Q: What does ML-r²SCAN+rVV10 with HSE06 band edges give for a substitutional lithium impurity at the zinc site (Li$_{Zn}$) in ordered ZnTe$_{0.5}$Se$_{0.5}$ (#160) (under the most favorable growth conditions for the defect) (remark: further charges may be stable)?
A: The defect formation energy of the -1 charge state for E$_F$ at the valence band edge is 0.65 eV.

Task: estimate the ML-r²SCAN+rVV10 with HSE06 band edges result for a substitutional niobium impurity at the hafnium site (Nb$_{Hf}$) in SnHfS$_3$ (#62) (under the most favorable growth conditions for the defect) (remark: further charges may be stable).
Answer: defect formation energy of the -1 charge state for E$_F$ at the valence band edge 2.10 eV

Q: What does ML-r²SCAN with HSE06 band edges give for a substitutional platinum impurity at the hafnium site (Pt$_{Hf}$) in Hf$_2$ON$_2$ (#139) (under the most favorable growth conditions for the defect) (remark: further charges may be stable)?
A: The defect formation energy of the -1 charge state for E$_F$ at the valence band edge is 6.52 eV.

Q: What does ML-r²SCAN with HSE06 band edges give for a substitutional chlorine impurity at the sulfur site (Cl$_{S}$) in ZnP$_2$S$_6$ (#15) (under the most favorable growth conditions for the defect) (remark: further charges may be stable)?
A: The defect formation energy of the -1 charge state for E$_F$ at the valence band edge is 3.00 eV.

Q: What does ML-r²SCAN with HSE06 band edges give for a substitutional fluorine impurity at the oxygen site (F$_{O}$) in GeS$_2$O$_6$ (#14) (under the most favorable growth conditions for the defect) (remark: further charges may be stable)?
A: The defect formation energy of the -1 charge state for E$_F$ at the valence band edge is 5.47 eV.

Q: What does ML-r²SCAN with HSE06 band edges give for a substitutional potassium impurity at the barium site (K$_{Ba}$) in double perovskite NbTmBa$_2$O$_6$ (under the most favorable growth conditions for the defect) (remark: further charges may be stable)?
A: The defect formation energy of the -1 charge state for E$_F$ at the valence band edge is 1.77 eV.

Q: What does ML-r²SCAN with HSE06 band edges give for a tin monovacancy (V$_{Sn}$) in SnLaPb$_2$NaSe$_5$ (#160) (under the most favorable growth conditions for the defect) (remark: further charges may be stable)?
A: The defect formation energy of the -1 charge state for E$_F$ at the valence band edge is 0.73 eV.

Task: estimate the ML-r²SCAN+rVV10 with HSE06 band edges result for hydrogen at an interstitial site (H$_{i}$) in ordered Mg$_{0.5}$Cd$_{0.5}$Te (#115) (under the most favorable growth conditions for the defect) (remark: further charges may be stable).
Answer: defect formation energy of the -1 charge state for E$_F$ at the valence band edge 3.28 eV

Q: What does ML-r²SCAN with HSE06 band edges give for a substitutional tin impurity at the bismuth site (Sn$_{Bi}$) in VBiCa$_2$O$_6$ (#36) (under the most favorable growth conditions for the defect) (remark: further charges may be stable)?
A: The defect formation energy of the -1 charge state for E$_F$ at the valence band edge is 3.68 eV.

Task: estimate the ML-r²SCAN with HSE06 band edges result for a substitutional silicon impurity at the phosphorus site (Si$_{P}$) in GaP (gallium(III) phosphide) (#186) (under the most favorable growth conditions for the defect) (remark: further charges may be stable).
Answer: defect formation energy of the -1 charge state for E$_F$ at the valence band edge 1.44 eV

Task: estimate the ML-r²SCAN with HSE06 band edges result for a lanthanum monovacancy (V$_{La}$) in Cu$_3$La$_3$Sb$_4$ (#220) (under the most favorable growth conditions for the defect) (remark: further charges may be stable).
Answer: defect formation energy of the -1 charge state for E$_F$ at the valence band edge 2.43 eV

Task: estimate the ML-r²SCAN with HSE06 band edges result for Li on Mg's site in MgGa2S4 (Fd-3m) (in the growth that favours it most) (remark: further charges may be stable).
Answer: defect formation energy of the -1 charge state for E$_F$ at the valence band edge 1.69 eV

Task: estimate the ML-r²SCAN with HSE06 band edges result for an oxygen monovacancy (V$_{O}$) in MgSiO$_3$ (magnesium metasilicate) (#167) (under the most favorable growth conditions for the defect) (remark: further charges may be stable).
Answer: defect formation energy of the -1 charge state for E$_F$ at the valence band edge 10.14 eV

Task: estimate the ML-r²SCAN with HSE06 band edges result for a substitutional nickel impurity at the tin site (Ni$_{Sn}$) in Cu$_2$MgSnSe$_4$ (copper magnesium tin selenide) (#82) (under the most favorable growth conditions for the defect) (remark: further charges may be stable).
Answer: defect formation energy of the -1 charge state for E$_F$ at the valence band edge 1.75 eV

Task: estimate the ML-r²SCAN with HSE06 band edges result for hydrogen at an interstitial site (H$_{i}$) in Zn$_2$GeSiN$_4$ (#82) (under the most favorable growth conditions for the defect) (remark: further charges may be stable).
Answer: defect formation energy of the -1 charge state for E$_F$ at the valence band edge 6.12 eV

Q: What does ML-r²SCAN with HSE06 band edges give for a substitutional lithium impurity at the beryllium site (Li$_{Be}$) in BeSiAsP (#9) (under the most favorable growth conditions for the defect) (remark: further charges may be stable)?
A: The defect formation energy of the -1 charge state for E$_F$ at the valence band edge is 1.73 eV.

Task: estimate the ML-r²SCAN with HSE06 band edges result for a substitutional fluorine impurity at the sulfur site (F$_{S}$) in SnMgAg$_2$S$_4$ (#82) (under the most favorable growth conditions for the defect) (remark: further charges may be stable).
Answer: defect formation energy of the -1 charge state for E$_F$ at the valence band edge 3.02 eV

Q: What does ML-r²SCAN+rVV10 with HSE06 band edges give for a substitutional tantalum impurity at the tungsten site (Ta$_{W}$) in ordered W$_{0.875}$Mo$_{0.125}$Se$_2$ (#187) (under the most favorable growth conditions for the defect) (remark: further charges may be stable)?
A: The defect formation energy of the -1 charge state for E$_F$ at the valence band edge is 0.33 eV.

Task: estimate the ML-r²SCAN with HSE06 band edges result for interstitial sulfur (S$_{i}$) in TiMgS$_3$ (#161) (under the most favorable growth conditions for the defect) (remark: further charges may be stable).
Answer: defect formation energy of the -1 charge state for E$_F$ at the valence band edge 4.01 eV

Q: What does ML-r²SCAN+rVV10 with HSE06 band edges give for a substitutional nitrogen impurity at the selenium site (N$_{Se}$) in MoSe$_2$ (molybdenum diselenide) (#160) (under the most favorable growth conditions for the defect) (remark: further charges may be stable)?
A: The defect formation energy of the -1 charge state for E$_F$ at the valence band edge is 1.74 eV.

Task: estimate the ML-r²SCAN with HSE06 band edges result for a substitutional vanadium impurity at the magnesium site in ZnMg$_2$SeS$_2$ (#36) (under the most favorable growth conditions for the defect) (remark: further charges may be stable).
Answer: defect formation energy of the -1 charge state for E$_F$ at the valence band edge 5.15 eV

Task: estimate the ML-r²SCAN with HSE06 band edges result for a sodium-on-barium antisite (Na$_{Ba}$) in Ba$_2$Na$_2$S$_3$O$_{12}$ (#60) (under the most favorable growth conditions for the defect) (remark: further charges may be stable).
Answer: defect formation energy of the -1 charge state for E$_F$ at the valence band edge 2.63 eV

Q: What does ML-r²SCAN+rVV10 with HSE06 band edges give for a sulfur monovacancy (V$_{S}$) in Zn$_2$SbAuS$_6$ (#148) (under the most favorable growth conditions for the defect) (remark: further charges may be stable)?
A: The defect formation energy of the -1 charge state for E$_F$ at the valence band edge is 2.46 eV.

Q: What does ML-r²SCAN with HSE06 band edges give for a substitutional selenium impurity at the phosphorus site (Se$_{P}$) in Ag$_2$P$_3$ (#12) (under the most favorable growth conditions for the defect) (remark: further charges may be stable)?
A: The defect formation energy of the -1 charge state for E$_F$ at the valence band edge is 2.39 eV.

Q: What does ML-r²SCAN+rVV10 with HSE06 band edges give for a substitutional tin impurity at the indium site (Sn$_{In}$) in In$_2$MoO$_{10}$Te$_2$ (#14) (under the most favorable growth conditions for the defect) (remark: further charges may be stable)?
A: The defect formation energy of the -1 charge state for E$_F$ at the valence band edge is 4.89 eV.

Task: estimate the ML-r²SCAN with HSE06 band edges result for a substitutional iron impurity at the zinc site (Fe$_{Zn}$) in ZnNaP (#129) (under the most favorable growth conditions for the defect) (remark: further charges may be stable).
Answer: defect formation energy of the -1 charge state for E$_F$ at the valence band edge 1.88 eV

Task: estimate the ML-r²SCAN with HSE06 band edges result for an oxygen monovacancy (V$_{O}$) in LaTaO$_4$ (lanthanum tantalate) (#15) (under the most favorable growth conditions for the defect) (remark: further charges may be stable).
Answer: defect formation energy of the -1 charge state for E$_F$ at the valence band edge 6.64 eV

Task: estimate the ML-r²SCAN with HSE06 band edges result for a substitutional antimony impurity at the germanium site (Sb$_{Ge}$) in Al$_2$Ge$_2$O$_7$ (#15) (under the most favorable growth conditions for the defect) (remark: further charges may be stable).
Answer: defect formation energy of the -1 charge state for E$_F$ at the valence band edge 5.72 eV

Task: estimate the ML-r²SCAN+rVV10 with HSE06 band edges result for Al on S's site in ZnIn2Se2S2 (P1) (in the growth that favours it most) (remark: further charges may be stable).
Answer: defect formation energy of the -1 charge state for E$_F$ at the valence band edge 4.70 eV

Task: estimate the ML-r²SCAN+rVV10 with HSE06 band edges result for a substitutional silver impurity at the antimony site (Ag$_{Sb}$) in LiBa$_5$SbAs$_4$ (#225) (under the most favorable growth conditions for the defect) (remark: further charges may be stable).
Answer: defect formation energy of the -1 charge state for E$_F$ at the valence band edge 1.59 eV

Task: estimate the ML-r²SCAN with HSE06 band edges result for a selenium monovacancy (V$_{Se}$) in BeZnSe$_2$ (#122) (under the most favorable growth conditions for the defect) (remark: further charges may be stable).
Answer: defect formation energy of the -1 charge state for E$_F$ at the valence band edge 5.17 eV

Q: What does ML-r²SCAN+rVV10 with HSE06 band edges give for hydrogen at an interstitial site (H$_{i}$) in MgK$_2$GeTe$_4$ (#5) (under the most favorable growth conditions for the defect) (remark: further charges may be stable)?
A: The defect formation energy of the -1 charge state for E$_F$ at the valence band edge is 2.84 eV.